Estimated by a model fitted to DFT

With ML-predicted HSE06, we obtain for F on the S site paired with an extra, interstitial N atom in 2H-MoS2 (remark: shallow levels aren't counted) a +1/0 thermodynamic level (from VBM) of 0.03 eV.
With ML-predicted HSE06, we obtain for the 1NN complex of Ba occupying one La site with one Si atom in place of a host La atom in hexagonal La2O3 (remark: shallow levels aren't counted) a transition level above valence band (+1/0) of 0.82 eV.
With surrogate HSE06, we obtain for Ag occupying one Ce site adjacent to one Fe atom in place of a host Ce atom in ceria (CeO2) (Fm-3m) (remark: shallow levels aren't counted) a location of ε(+3/+2) above the valence band edge of 0.23 eV.
Calculations on As on Si's site next to Mg on Si's site in β-Si3N4 with estimated HSE06 (remark: shallow levels aren't counted) yield a transition level for 0/-1 relative to the VBM of 0.87 eV.
Calculations on a complex of Au on the Si site and a Be_Si substitution in silicon with ML-estimated HSE06 (remark: shallow levels aren't counted) yield a (0/-1) level measured from the valence band maximum of 0.33 eV.
Calculations on the B_Si-N_Ge complex in SiGe, ordered as zinc blende (the real alloy is random) with surrogate HSE06 (remark: shallow levels aren't counted) yield a transition level above valence band (0/-1) of 0.75 eV.
Calculations on a lanthanum atom occupying an aluminum site beside gallium at an aluminum site in α-Al2O3 with surrogate HSE06 (remark: shallow levels aren't counted) yield a transition level above valence band (+1/0) of 0.87 eV.
With surrogate HSE06, we obtain for the N_O-Zn_Ge pair in rutile GeO2 (remark: shallow levels aren't counted) a thermodynamic +3/+2 level above the valence band of 0.88 eV.
Calculations on Fe on Zn's site next to Li on In's site in InGaZnO4 (P2/m) (an ordered alloy) with ML-HSE06 (remark: shallow levels aren't counted) yield a position of the +2/+1 level above the VBM of 0.09 eV.
Calculations on a H atom occupying a Ge site next to Zn substituting for Ge in diamond-cubic Ge (Fd-3m) with estimated HSE06 (remark: shallow levels aren't counted) yield a thermodynamic charge transition level (-2/-3) from the valence band of 0.16 eV.
Calculations on a vacancy on the In sublattice paired with Zn substituting for In at nearest-neighbour distance in bixbyite In2O3 (Ia-3) with ML-estimated HSE06 (remark: shallow levels aren't counted) yield a ε(+1/0) referenced to the valence band edge of 1.03 eV.
Calculations on magnesium replacing a zinc atom paired with a molybdenum atom occupying a zinc site in wurtzite ZnO with ML-HSE06 (remark: shallow levels aren't counted) yield a +2/+1 ionization level above the VBM of 1.86 eV.
With ML-estimated HSE06, we obtain for an empty O lattice site paired with Sr occupying one Si site at nearest-neighbour distance in alpha-quartz SiO2 (P3221) (remark: shallow levels aren't counted) a 0/-1 charge-state transition energy above the VBM of 4.75 eV.
With ML-estimated HSE06, we obtain for Fe at a Hf site paired with Te on the O site in monoclinic HfO2 (remark: shallow levels aren't counted) a transition level above valence band (+4/+3) of 1.09 eV.
Calculations on the 1NN complex of C substituting for O with a single Sr atom replacing Ga in monoclinic Ga2O3 with ML-estimated HSE06 (remark: shallow levels aren't counted) yield a E(+3/+1) − E_VBM of 2.54 eV.
With estimated HSE06, we obtain for the Ta-on-Zr substitution adjacent to the N_i defect in monoclinic ZrO2 (P21/c) (remark: shallow levels aren't counted) a transition level for 0/-1 relative to the VBM of 3.3 eV.
With ML-estimated HSE06, we obtain for Mo on Ga's site next to Sc on Ga's site in wurtzite GaN (P63mc) (remark: shallow levels aren't counted) a position of the +1/0 level above the VBM of 2.49 eV.
With ML-predicted HSE06, we obtain for the first-neighbour pair formed by a single Cu interstitial and the Li-on-Ga substitution in zinc-blende GaAs (remark: shallow levels aren't counted) a 0/-1 charge-state transition energy above the VBM of 0.05 eV.
With ML-predicted HSE06, we obtain for the Zn-on-B substitution adjacent to Mn substituting for B in bulk hexagonal BN (remark: shallow levels aren't counted) a ε(-1/-2) referenced to the valence band edge of 4.32 eV.
With estimated HSE06, we obtain for a nearest-neighbor pair of indium on the hafnium site and aluminum in place of one hafnium atom in Hf0.5Zr0.5O2 in hafnia's polar orthorhombic form, with Hf and Zr in alternate (001) planes (remark: shallow levels aren't counted) a 0/-2 thermodynamic level (from VBM) of 1.48 eV.
Calculations on the O_Si-Ti_Si complex in 4H-SiC (P63mc) with ML-predicted HSE06 (remark: shallow levels aren't counted) yield a location of ε(+2/+1) above the valence band edge of 0.59 eV.
With surrogate HSE06, we obtain for the I_N-V_Si pair in sinoite (Si2N2O) (remark: shallow levels aren't counted) a +2/+1 level, VBM-referenced of 1.1 eV.
Calculations on interstitial Cl next to interstitial Fe in hafnon, HfSiO4 with ML-predicted HSE06 (remark: shallow levels aren't counted) yield a ε(+2/+1) − E_V of 2.62 eV.
Calculations on N on Se's site next to P on Se's site in 2H-WSe2 (P63/mmc) with estimated HSE06 (remark: shallow levels aren't counted) yield a position of the +1/0 level above the VBM of 0.07 eV.
With surrogate HSE06, we obtain for a complex of C substituting for O and a Si_O substitution in α-SnO (remark: shallow levels aren't counted) a +1/0 level, VBM-referenced of 0.51 eV.
Calculations on the 1NN complex of the Cr_i defect with one F atom in place of a host O atom in anatase TiO2 with ML-estimated HSE06 (remark: shallow levels aren't counted) yield a ε(+5/+4) − E_V of 1.47 eV.
Calculations on Be at an interstitial site adjacent to a single Ag atom replacing Zn in cubic ZnS with surrogate HSE06 (remark: shallow levels aren't counted) yield a thermodynamic charge transition level (+1/-1) from the valence band of 3 eV.
Calculations on a single As atom replacing In and an extra O atom between lattice sites side by side in zinc-blende InP (F-43m) with estimated HSE06 (remark: shallow levels aren't counted) yield a ε(+1/0) − E_V of 0.78 eV.
Calculations on La substituting for Y immediately neighbouring Ge substituting for Y in cubic Y2O3 (Ia-3) with ML-predicted HSE06 (remark: shallow levels aren't counted) yield a (+1/-1) level measured from the valence band maximum of 3.69 eV.
With ML-estimated HSE06, we obtain for the Fe_Al-S_N pair in w-AlN (remark: shallow levels aren't counted) a transition level above valence band (+1/0) of 2.45 eV.
With ML-estimated HSE06, we obtain for an interstitial Cr atom next to an interstitial Li atom in CuAu-I ordered InGaAs2 (P-4m2) (an ordered alloy) (remark: shallow levels aren't counted) a +1/0 level relative to the VBM of 0.58 eV.
Calculations on a complex of substitutional S on the O sublattice and a Sc_Ti substitution in tetragonal SrTiO3 with surrogate HSE06 (remark: shallow levels aren't counted) yield an energy of the +6/+5 transition above the valence band top of 0.45 eV.